Surrogate-model predictions

Compound; Case; Functional; Remark; Transition level above valence band (-1/-3) [eV]
polar orthorhombic HfO2; Li at an interstitial site and Ti occupying one Hf site on neighbouring sites; ML-estimated HSE06; shallow levels aren't counted; 5.97